compound; symmetry; case; theory; remark; result
Sr3Ga4Co6Te6Se9; Pmc21; at T = 300 K; ML-r2SCAN+rVV10; -; lattice thermal conductivity κ_pure of isotopically pure material 0.80 W/mK
SrAlAg2BF10; P-31c; -; ML-HSE06 hybrid DFT; -; estimated Eg 4.71 eV
amorphous Ge0.14As0.39Te0.07Se0.4; -; -; ML-r2SCAN+D3; a learned potential made the glass; per-atom formation energy -0.02 eV/atom
C12H10MgO5S; C2/c; H vacancy defect; ML-r2SCAN+rVV10 with HSE06 band edges; further charges may be stable; charge-state transition level (0/-) referenced to the VBM 2.85 eV
RbI (110)/BaSnO3 (100); -; -; ML-r2SCAN+rVV10; this method failed a lab check; work of separation (WoS) 0.51 J/m2
amorphous Co0.47Zr0.12Si0.19B0.22; -; -; ML-r2SCAN meta-GGA; "a learned potential made the glass; the modulus is about 15% above a fully relaxed glass's"; Young's modulus 192 GPa
AgCd2BS4; Pmn21; migration of the Ag vacancy, ion charge: 1, path: the easiest; ML-HSE06 on a learned potential's paths; -; activation energy for migration 0.92 eV
scandium oxide chloride; Pmmn; S dopant on a Cl site; ML-HSE06 hybrid DFT; further charges may be stable; charge-state transition level (+/0) referenced to the VBM 1.97 eV
Hg0.3125Mg0.6875S0.75Se0.1875Te0.0625/Zn0.5625Cd0.4375Se0.9375Te0.0625 heterostructure, coherently strained to (001)-oriented InP; -; -; ML-HSE06 + SOC; this method failed a lab check; CBO (Zn0.5625Cd0.4375Se0.9375Te0.0625 relative to Hg0.3125Mg0.6875S0.75Se0.1875Te0.0625) 0.05 eV
NaTaO3; R-3; (10-14) surface; ML-r2SCAN+rVV10; -; ionization potential (IP) 7.00 eV
(111) Mg2Fe2Se7 surface; Fd-3m; -; ML-RPBE; -; ΔE_OH* (RPBE) 0.30 eV
amorphous Zn0.33W0.11As0.13Se0.43; -; -; ML-r2SCAN meta-GGA; a learned potential made the glass; low-frequency dielectric constant 13.1
(010) Hf2Se3 surface; P2; -; ML-r2SCAN meta-GGA; -; work function 4.39 eV
Th2OS3; P-62c; -; ML-r2SCAN+rVV10; -; estimated Eg 1.66 eV
(110) Mn2CoSnC surface; C2/m; -; ML-r2SCAN meta-GGA; -; work function 4.29 eV
Sr8Ta3Nb2Ga3O23; C2221; -; ML-r2SCAN meta-GGA; -; Tr(κL)/3 of the isotopically pure material at 300 K (BTE, r2SCAN functional) 2.69 W/mK